Machine-learning estimates for possibly hypothetical materials (not first-principles results):

[ML-r2SCAN] orthorhombic SrY4Pd intermetallic (space group Immm): real permittivity ε′ at 633 nm = -4.0